Machine-learning estimates for known or invented materials:

Within ML-HSE06 + SOC, Al0.0625Ga0.9375As/Al0.875Ga0.125As on GaAs(110) (remark: this method failed a lab check) is found to have a hole barrier from Al<sub>0.0625</sub>Ga<sub>0.9375</sub>As into Al<sub>0.875</sub>Ga<sub>0.125</sub>As of 0.47 eV.
the junction between indium phosphide and In<sub>0.1875</sub>Al<sub>0.5</sub>Ga<sub>0.3125</sub>As on a (001) GaP<sub>0.6875</sub>Sb<sub>0.3125</sub> substrate was studied in ML-HSE06 + SOC (remark: this method failed a lab check), where its hole barrier from InP into In<sub>0.1875</sub>Al<sub>0.5</sub>Ga<sub>0.3125</sub>As equals -0.11 eV.